Surrogate-model predictions

{"formula": "Si", "case": "interstitial vanadium atom neighboring zirconium at a substitutional site", "xc": "ML-estimated HSE06", "remark": "shallow levels aren't counted", "(2+/+) thermodynamic transition level above the valence band edge [eV]": 0.39}
{"formula": "bixbyite In2O3", "case": "one Mo atom in place of a host In atom with Mo substituting for In as its nearest neighbour", "xc": "surrogate HSE06", "remark": "shallow levels aren't counted", "position of the +5/+4 level above the VBM [eV]": 0.84}
{"formula": "monoclinic HfO2", "sg": "P21/c", "case": "nearest-neighbor pair of a N interstitial and Na on the Hf site", "xc": "ML-HSE06", "binding energy (Fermi level at the conduction band's bottom) [eV]": -1.28}
{"formula": "germanium", "case": "complex of Te replacing a Ge atom and a Li interstitial", "xc": "surrogate HSE06", "binding energy with the Fermi level at mid-gap [eV]": -0.56}
{"formula": "h-BN", "sg": "P63/mmc", "case": "substitutional Re on the B site and the C_N substitutional defect on neighbouring sites", "xc": "ML-HSE06", "binding energy (positive if they attract) (C_N(0) + Re_B(+1) → C_N–Re_B(+1)) [eV]": 3.16}
{"formula": "zinc-blende GaAs", "case": "first-neighbour pair formed by one Cl atom in place of a host As atom and the Cl-on-As substitution", "xc": "ML-HSE06", "binding energy (positive if they attract) (between neutral defects) [eV]": 0.7}
{"formula": "wurtzite ZnO", "sg": "P63mc", "case": "Cl-on-O substitution next to substitutional Si on the Zn site", "xc": "ML-estimated HSE06", "pair binding energy (Cl_O(+1) + Si_Zn(+2) → Cl_O–Si_Zn(+3)) [eV]": -1.72}
{"formula": "cubic BAs", "sg": "F-43m", "case": "complex of a single Be atom replacing B and the Sb_B substitutional defect at nearest-neighbour separation", "xc": "ML-predicted HSE06", "binding energy (positive if they attract) (between neutral defects) [eV]": 1.95}
{"formula": "theta-Al2O3", "case": "Ge on Al's site next to interstitial H", "xc": "ML-HSE06", "binding energy (attraction positive) for Ge_Al(-1) + H_i(-1) → Ge_Al–H_i(-2) [eV]": -0.15}
{"formula": "SiGe, ordered as zinc blende (the real alloy is random)", "case": "nearest-neighbour pair of a vacancy left by a missing Ge atom and one La atom in place of a host Ge atom", "xc": "estimated HSE06", "remark": "shallow levels aren't counted", "thermodynamic charge transition level (-1/-2) from the valence band [eV]": 0.89}
{"formula": "rutile TiO2", "case": "substitutional Mo on the Ti site and F at a site normally held by O side by side", "xc": "surrogate HSE06", "binding energy of the +2 complex [eV]": -0.11}
{"formula": "Hf0.5Zr0.5O2 in hafnia's polar orthorhombic form, with Hf and Zr in alternate (001) planes", "case": "extra O atom between lattice sites directly beside substitutional Y on the Hf site", "xc": "ML-HSE06", "remark": "shallow levels aren't counted", "+1/-1 charge-state transition energy above the VBM [eV]": 1.16}
{"formula": "Si2N2O", "sg": "Cmc21", "case": "extra Fe atom between lattice sites paired with Ca substituting for Si at nearest-neighbour distance", "xc": "ML-HSE06", "remark": "shallow levels aren't counted", "+2/+1 level relative to the VBM [eV]": 0.01}
{"formula": "zinc-blende ZnS", "case": "one H atom in an interstitial position and the Ca-on-Zn substitution side by side", "xc": "estimated HSE06", "binding energy (attraction positive) for Ca_Zn(0) + H_i(+1) → Ca_Zn–H_i(+1) [eV]": 0.36}
{"formula": "zinc-blende GaP", "case": "Zr substituting for Ga adjacent to Se occupying one P site", "xc": "ML-estimated HSE06", "pair binding energy at total charge +1 [eV]": 0.26}
{"formula": "β-Si3N4", "case": "Zr atom occupying a Si site beside Mg at a Si site", "xc": "estimated HSE06", "stabilization energy of the pair in Mg_Si(0) + Zr_Si(0) + h⁺ → Mg_Si–Zr_Si(+1) [eV]": 0.71}
{"formula": "BeO", "sg": "P63mc", "case": "diffusing As interstitials with charge +5, wurtzite", "xc": "estimated r2SCAN", "energy barrier for diffusion (excluding formation) [eV]": 3.42}
{"formula": "ZnSe", "sg": "F-43m", "case": "Zr_Zn with a neighbouring V_Zn carrying total charge 0, zinc-blende", "xc": "estimated r2SCAN", "hopping barrier for long-range diffusion [eV]": 1.59}
{"formula": "SrTiO3", "sg": "I4/mcm", "case": "F on O moving with a neighbouring V_O [+3], tetragonal", "xc": "ML-estimated r2SCAN", "migration barrier [eV]": 0.63}
{"formula": "zinc-blende ZnTe", "case": "nearest-neighbour pair of substitutional Ti on the Zn site and Li at a site normally held by Zn", "xc": "ML-predicted HSE06", "pair binding energy for a Fermi level at mid-gap [eV]": 0.05}
{"formula": "monoclinic ZrO2", "case": "N on the O sublattice adjacent to Li at a site normally held by Zr", "xc": "surrogate HSE06", "binding energy with the Fermi level at the conduction band's bottom [eV]": -0.89}
{"formula": "bulk 2H-WS2", "case": "interstitial Be next to interstitial H", "xc": "ML-predicted HSE06", "neutral-state association energy [eV]": 1.45}
{"formula": "wurtzite GaN", "case": "Ca occupying one Ga site directly beside W at a site normally held by Ga", "xc": "ML-estimated HSE06", "binding energy (Fermi level at the conduction band's bottom) [eV]": 0.4}
{"formula": "hafnon (HfSiO4)", "case": "Na_Si-Si_O complex", "xc": "ML-HSE06", "remark": "shallow levels aren't counted", "transition level above valence band (+3/0) [eV]": 3.24}